# Output of a DFT surrogate for known or invented materials (not calculations)

compound	space group	system	functional	remark	result
TaC on F-terminated diamond(110)	-	-	ML-r2SCAN with HSE06 band edges	this method failed a lab check	electron barrier 0.68 eV
Cd1 O7 Rb2 Rh2 Zn2	P1̄, No. 2	at 300 K	ML-DFT-r2SCAN	-	isotopically pure lattice thermal conductivity 4.6 W/(m K)
Pt₂Sn₃ contact on CdS(0001)	-	-	ML-r2SCAN with HSE06 band edges	this method failed a lab check	electron barrier 0.29 eV
melt-quenched amorphous Hf–Al–Zr–La–O–N (21.8 at.% Hf, 8.1 at.% Al, 4.8 at.% Zr, 2.2 at.% La, 51.7 at.% O and 11.3 at.% N)	-	-	ML-r2SCAN+rVV10	a learned potential made the glass	density 7.79 g/cm³
Ba1 Mg2 Zn1(130)	Cmcm, No. 63	-	ML-RPBE	-	adsorption energy of H by RPBE -0.35 eV
Ba3 Dy1 Ni10 Os9 Re3 Si14	P2₁/m, No. 11	-	ML-DFT-r2SCAN	-	plasma frequency 1.93 eV
HfPt5Sb	P4/mmm	(111) surface	ML-DFT-r2SCAN	-	work function 4.82 eV
AlAs0.0625P0.6875Sb0.25/Zn0.125Mg0.875S on AlP(001)	-	-	ML-HSE06 + spin-orbit coupling	this method failed a lab check	electron barrier from the first layer into the second 0.50 eV
1L-WSi₂N₄/AuIn₂(111)	-	-	ML-r2SCAN+rVV10 with HSE06 band edges	this method failed a lab check	electron barrier 0.87 eV
S2 Sn1 Zn1	I4̄2d, No. 122	migration of the Zn interstitial, ion charge: 2, path: the easiest	ML-HSE06 on a learned potential's paths	-	migration barrier 0.47 eV
Al₀.₁₂₅Ga₀.₈₇₅As₀.₆₂₅P₀.₃₇₅/Al₀.₈₇₅Ga₀.₁₂₅As₀.₈₇₅P₀.₁₂₅ heterojunction, strained to AlSb (001)	-	-	ML-HSE06 + spin-orbit coupling	this method failed a lab check	electron barrier from the first layer into the second 0.31 eV
Gd1 Ni2 Sn1(110)	Fm3̄m, No. 225	-	ML-DFT-r2SCAN	-	work function 3.32 eV
Cu3 La1 O12 V4	Im3̄, No. 204	-	ML-DFT-r2SCAN	-	predicted band gap 0.00 eV
Ti11CdBi2H2C7	P63mc	-	ML-DFT-r2SCAN	-	energy of formation -0.76 eV/atom
La5CoGa2	Pbam	-	ML-DFT-r2SCAN	-	shear modulus 17.0 GPa
Cr2 Ga2 Mg5 S2 Se9(112̄0)	R3m, No. 160	-	ML-r2SCAN+rVV10	-	surface energy 0.74 J/m2